In place of calculations or measurements, all entries below give a machine-learned model's estimate of what the named method would yield. Some random noise has been added.

Estimated binding energy (positive if they attract) (between neutral defects) for a complex of substitutional Sr and substitutional Nb in Ge (ML-estimated HSE06): 3.2 eV.
Estimated binding energy (positive if they attract) (between neutral defects) for substitutional C neighboring a Ta interstitial (C(Si)–Ta(i)) in silicon (ML-estimated HSE06): 0.4 eV.
With exchange and correlation described by ML-estimated HSE06, the interstitial detachment energy (cost of moving the added interstitial far from the cluster, all species neutral) for the S3V complex in Si-I after capturing a single W interstitial is 1.80 eV.
For reference, the ML-estimated HSE06 binding energy (positive if they attract) (between neutral defects) for the Sr_Ge–As_Ge center in zinc-blende GeSi (chemically ordered alloy) is 1.02 eV.
For the binding energy (positive if they attract) (between neutral defects) for a Si-site vacancy neighboring interstitial Au in zinc-blende Si₀.₅Ge₀.₅ (ordered arrangement of the alloy atoms), the ML-estimated HSE06 value is 3.53 eV.
Using ML-estimated HSE06, we find that the capture energy (drop in energy on adding one neutral interstitial to the neutral cluster) for diamond cubic silicon containing an extra H atom between lattice sites attached to a cluster of two Bi substituted next to a vacancy is 2.4 eV.
Modelling Br on Si's site next to interstitial vanadium in diamond cubic Si (Fd-3m) with ML-estimated HSE06, one finds that the binding energy (positive if they attract) (between neutral defects) is about 1.5 eV.
In ML-estimated HSE06, the total complex binding energy (summed formation energies of the neutral constituents minus that of the neutral cluster) associated with a vacant site bordered by two B and two Mg in substitutional positions in Si-I is 4.24 eV.
The incremental interstitial binding energy obtained with ML-estimated HSE06 for interstitial Ta bound to a vacant site bordered by three Se in substitutional positions in Si (remark: all defects neutral) is about 1.41 eV.
Density functional theory with ML-estimated HSE06 puts the binding energy (positive if they attract) (between neutral defects) for the S(Ge)–Pd(Ge) pair in zincblende Si0.5Ge0.5 (alloy with ordered site occupancy) at 1.97 eV.
Density functional theory with ML-estimated HSE06 puts the binding energy (positive if they attract) (between neutral defects) for a defect pair of a substitutional Sn dopant and a substitutional P dopant in germanium at 0.46 eV.
For a defect pair of a Se substitutional on Si and a Ta interstitial defect (Se(Si)–Ta(i)) in zinc blende GeSi (an ordered alloy), the Eb (energy cost of separating the pair) for neutral pair from neutral constituents at the ML-estimated HSE06 level of theory is 0.4 eV.
Within ML-estimated HSE06, the E_bind (positive = bound) for neutral pair from neutral constituents for Nb on Ge's site next to interstitial Hf in zinc-blende SiGe (F-43m, an ordered alloy) comes to 1.8 eV.
Property: association energy for neutral defects (> 0 is attractive); system: the Sr-Bi pair (Sr(Si)–Bi(Si)) in Si-I; ML-estimated HSE06 value: about 1.8 eV.
Entry for the Co(Si)-P(Si) complex in diamond cubic Si: ML-estimated HSE06 E_bind (energy cost of separating the pair) for neutral defects = 1.9 eV.
The ML-estimated HSE06 pairing energy (neutral pair from neutral constituents, positive if bound) for C on Si's site next to Y on Si's site in zinc-blende SiGe (F-43m, an ordered alloy) is 0.48 eV.
For the iron-rhenium pair (Fe$_{\mathrm{Si}}$–Re$_{\mathrm{Si}}$) in zincblende Si$_{0.5}$Ge$_{0.5}$ (F$\bar{4}$3m, ordered alloy structure), ML-estimated HSE06 gives the binding energy (positive if they attract) (between neutral defects) as 0.3 eV.
